Rough figures, taken from calculations and perturbed at random

At the approximate HSE06 level, the C_O–F_O center in ferroelectric orthorhombic HfO2 shows an E_bind (positive = bound) for C_O^{2-} + F_O^{+} ⇌ (C_O-F_O)^{-} of 0.59 eV.